{"compound": "In2Ra2O5", "space_group": "No. 123", "method": "ML-DFT (r2SCAN)", "static dielectric constant ε0": 26.3}
{"compound": "Na2Zn4W4SiO16F6", "space_group": "C2/m", "method": "ML-r²SCANh", "static dielectric constant ε0": 14.2}
{"compound": "Sr5P3O12Cl", "space_group": "No. 14", "method": "ML-DFT (r2SCAN)", "static dielectric constant ε0": 9.7}
{"compound": "Li2Tl3Ag15O10", "space_group": "P-1", "method": "ML-DFT (r2SCAN)", "static dielectric constant ε0": 14.4}
{"compound": "V2Ca2O7", "space_group": "No. 33", "method": "ML-DFT (r2SCAN)", "static dielectric constant ε0": 13.1}
{"compound": "TiAgOF3", "space_group": "No. 155", "method": "ML-r²SCANh", "static dielectric constant ε0": 16.0}
{"compound": "Ba2CaSbAs", "space_group": "Cmc21", "method": "ML-r²SCAN and r²SCAN+rVV10", "static dielectric constant ε0": 15.7}
{"compound": "ZrTeS4", "space_group": "No. 1", "method": "ML-r²SCAN and r²SCAN+rVV10", "static dielectric constant ε0": 27.2}
{"compound": "Al2InN3", "space_group": "No. 36", "method": "ML-DFT (r2SCAN)", "static dielectric constant ε0": 9.5}
{"compound": "RuLa2LiO6", "space_group": "No. 14", "method": "ML-DFT (r2SCAN)", "static dielectric constant ε0": 25.3}
{"compound": "MnY2Te4", "space_group": "No. 227", "method": "ML-r²SCAN and HSE06", "static dielectric constant ε0": 12.8}
{"compound": "Bi2Pb2S5", "space_group": "P-3m1", "method": "ML-r²SCAN and r²SCAN+rVV10", "static dielectric constant ε0": 97}
{"compound": "Na5PI2", "space_group": "No. 166", "method": "ML-DFT (r2SCAN)", "static dielectric constant ε0": 10.2}
{"compound": "MgK2GeS4", "space_group": "No. 82", "method": "ML-r²SCAN and HSE06", "static dielectric constant ε0": 7.8}
{"compound": "CuTlHfY2Rb2Se10", "space_group": "No. 1", "method": "ML-r²SCAN+rVV10 and HSE06", "static dielectric constant ε0": 12.8}
{"compound": "CoK2P2O7", "space_group": "No. 82", "method": "ML-r²SCAN+U, with HSE06's ε∞", "static dielectric constant ε0": 5.81}
{"compound": "diopside-type MgCaGe2O6", "method": "ML-DFT (r2SCAN)", "static dielectric constant ε0": 9.1}
{"compound": "SnBi2Te4", "space_group": "No. 166", "method": "ML-r²SCAN+rVV10", "static dielectric constant ε0": 146}
{"compound": "Cd7ZnMg8S16", "space_group": "No. 156", "method": "ML-r²SCAN and r²SCAN+rVV10", "static dielectric constant ε0": 7.5}
{"compound": "Bi2Sr4O9", "space_group": "No. 2", "method": "ML-DFT (r2SCAN)", "static dielectric constant ε0": 16.5}
{"compound": "Li4O3H2", "space_group": "No. 139", "method": "ML-DFT (r2SCAN)", "static dielectric constant ε0": 6.7}
{"compound": "CaAgP", "space_group": "P63/mmc", "method": "ML-r²SCAN+rVV10", "static dielectric constant ε0": 26.0}
{"compound": "MnV2O6", "space_group": "C2/m", "method": "ML-r²SCAN+U, with HSE06's ε∞", "static dielectric constant ε0": 19.4}
{"compound": "SnZn2F8", "space_group": "No. 23", "method": "ML-r²SCAN and HSE06", "static dielectric constant ε0": 6.6}